Calculated results with some random noise added

The complex formed by a F atom occupying an O lattice site and a Zr atom occupying an Y lattice site (F_O–Zr_Y) in bixbyite yttrium oxide was studied in approximate HSE06, where its (2-/-) level's depth below the conduction band minimum equals 0.27 eV.